Surrogate-model predictions

{"compound": "4H-SiC", "system": "Cl_i defect with one Si atom in place of a host C atom as its nearest neighbour", "method": "ML-predicted HSE06", "remark": "shallow levels aren't counted", "transition level above valence band (+1/-1) [eV]": 2.6}
{"compound": "monoclinic HfO2", "system": "O monovacancy in the first coordination shell of the B_Hf substitutional defect", "method": "surrogate HSE06", "remark": "shallow levels aren't counted", "thermodynamic +1/0 level above the valence band [eV]": 4.33}
{"compound": "monoclinic Ga2O3", "system": "Ge_Ga-W_Ga complex", "method": "ML-HSE06", "remark": "shallow levels aren't counted", "position of the +3/+2 level above the VBM [eV]": 2.07}
{"compound": "rock-salt MgO", "system": "interstitial carbon beside a titanium atom occupying a magnesium site", "method": "ML-predicted HSE06", "reaction energy gain for Ti_Mg(0) + C_i(-1) → Ti_Mg–C_i(-1) [eV]": 1.87}
{"compound": "wurtzite BeO", "system": "Li substituting for Be paired with Sr at a Be site", "method": "surrogate HSE06", "remark": "shallow levels aren't counted", "transition level above valence band (+1/0) [eV]": 0.87}
{"compound": "α-quartz SiO2", "space_group": "P3221", "system": "Zn on Si's site next to a vacancy of Si", "method": "ML-estimated HSE06", "binding energy for all-neutral constituents [eV]": 2.68}
{"compound": "crystalline InGaZnO4, with Ga and Zn ordered in rows", "system": "Al_In-La_In complex", "method": "estimated HSE06", "remark": "shallow levels aren't counted", "ε(+1/0) referenced to the valence band edge [eV]": 0.32}
{"compound": "α-Al2O3", "system": "complex of the Be-on-Al substitution and the Cu interstitial at nearest-neighbour separation", "method": "estimated HSE06", "defect-pair binding energy for Be_Al(-1) + Cu_i(-1) → Be_Al–Cu_i(-2) [eV]": 0.29}
{"compound": "Y2O3", "space_group": "Ia-3", "system": "Se migration by the interstitial mechanism, bixbyite, charge +2", "method": "ML-predicted r2SCAN", "migration barrier [eV]": 1.55}
{"compound": "wurtzite GaN", "system": "Li-on-Ga substitution and an interstitial O atom on neighbouring sites", "method": "ML-predicted HSE06", "fixed-charge binding energy for Li_Ga(-1) + O_i(0) → Li_Ga–O_i(-1) [eV]": 1.49}
{"compound": "wurtzite AlN", "space_group": "P63mc", "system": "Ga on Al's site next to La on Al's site", "method": "ML-HSE06", "binding energy (positive if they attract) (Ga_Al(0) + La_Al(0) → Ga_Al–La_Al(0)) [eV]": 0.02}
{"compound": "diamond (C)", "system": "Sn occupying one C site in the first coordination shell of one Ni atom in an interstitial position", "method": "ML-predicted HSE06", "remark": "shallow levels aren't counted", "location of ε(+1/0) above the valence band edge [eV]": 2.1}
{"compound": "cubic GaP", "system": "Sn_Ga-H_i pair", "method": "ML-HSE06", "binding energy of the 0 complex [eV]": 0.76}
{"compound": "Pt", "space_group": "Fm-3m", "system": "Cl migration by the vacancy mechanism, fcc, on Pt's site, paired with a vacancy of Pt", "method": "estimated r2SCAN", "migration barrier [eV]": 0.79}
{"compound": "ZnSe", "space_group": "F-43m", "system": "S_i with charge +2, zinc-blende", "method": "ML-estimated r2SCAN", "diffusion barrier [eV]": 0.98}
{"compound": "ceria (CeO2)", "space_group": "Fm-3m", "system": "Ca_Ce substitutional defect in the first coordination shell of C substituting for Ce", "method": "estimated HSE06", "remark": "shallow levels aren't counted", "-2/-4 charge-state transition energy above the VBM [eV]": 3.23}
{"compound": "α-quartz GeO2", "system": "complex of Ti replacing a Ge atom and a H_i interstitial", "method": "ML-HSE06", "binding energy (positive if they attract) (Ti_Ge(0) + H_i(-1) → Ti_Ge–H_i(-1)) [eV]": 0.59}
{"compound": "rutile TiO2", "system": "single Si atom replacing Ti paired with O on the Ti sublattice at nearest-neighbour distance", "method": "ML-estimated HSE06", "remark": "shallow levels aren't counted", "(+3/+2) level measured from the valence band maximum [eV]": 0.3}
{"compound": "bixbyite In2O3", "space_group": "Ia-3", "system": "extra, interstitial Ni atom beside a Mo atom occupying an In site", "method": "ML-predicted HSE06", "association energy for Mo_In(+1) + Ni_i(+1) → Mo_In–Ni_i(+2) [eV]": -0.01}
{"compound": "ZrO2", "space_group": "P21/c", "system": "Zn migration by the vacancy mechanism, monoclinic, on Zr's site, paired with a vacancy of Zr, charge -6", "method": "estimated r2SCAN", "migration barrier [eV]": 2.1}
{"compound": "germanium", "system": "nearest-neighbour pair of the Zn_Ge substitutional defect and the V_Ge defect", "method": "ML-HSE06", "fixed-charge binding energy (q = 0) [eV]": 1.34}
{"compound": "SiGe", "system": "S_i carrying total charge -2, ordered zinc-blende", "method": "ML-estimated r2SCAN", "hopping barrier for long-range diffusion [eV]": 1.29}
{"compound": "β-Si3N4", "system": "In replacing a Si atom paired with Ti on the Si site", "method": "ML-HSE06", "charge-conserving binding energy for In_Si(-1) + Ti_Si(0) → In_Si–Ti_Si(-1) [eV]": 0.03}
{"compound": "hafnon, HfSiO4", "system": "nearest-neighbor pair of an extra, interstitial Co atom and a Cd atom occupying a Hf site", "method": "estimated HSE06", "fixed-charge binding energy (q = -3) [eV]": -0.21}
{"compound": "LiTaO3", "system": "interstitial Se atom in charge state +4, rhombohedral", "method": "ML-estimated r2SCAN", "diffusion barrier [eV]": 2.39}
{"compound": "zinc-blende InP", "system": "substitutional silicon on the phosphorus sublattice beside carbon replacing a phosphorus atom", "method": "surrogate HSE06", "remark": "shallow levels aren't counted", "energy of the +2/-2 transition above the valence band top [eV]": 0.42}
{"compound": "silicon", "system": "Au in place of one Si atom beside an Ag_Si substitution", "method": "estimated HSE06", "remark": "shallow levels aren't counted", "position of the +1/0 level above the VBM [eV]": 0.09}
{"compound": "tetragonal SnO", "system": "Cl occupying one O site directly beside the V_O defect", "method": "surrogate HSE06", "fixed-charge binding energy for Cl_O(+1) + v_O(0) → Cl_O–v_O(+1) [eV]": 0.25}
{"compound": "α-CaF2", "system": "single In atom replacing Ca in the first coordination shell of the Ge-on-Ca substitution", "method": "ML-predicted HSE06", "energy gain upon Ge_Ca(-1) + In_Ca(-1) → Ge_Ca–In_Ca(-2) [eV]": 0.89}
{"compound": "ZnTe", "space_group": "F-43m", "system": "Si migration by the interstitial mechanism, zinc-blende, charge +4", "method": "estimated HSE06", "kinetic barrier to long-range diffusion [eV]": 1.32}
{"compound": "GaAs", "space_group": "F-43m", "system": "O(i) carrying total charge 0, zinc-blende", "method": "estimated r2SCAN", "hopping barrier for long-range diffusion [eV]": 1.91}
{"compound": "h-BN", "system": "nearest-neighbor pair of Br substituting for N and Be in place of one B atom", "method": "ML-HSE06", "energy released by the reaction Be_B(-1) + Br_N(0) → Be_B–Br_N(-1) [eV]": 0.99}